Predictions of a model fitted to DFT for real and hypothetical materials.

[ML-r2SCAN+rVV10] La3Mg3Tl4InSe11 in P63: mh* (DOS) = 1.09 m_0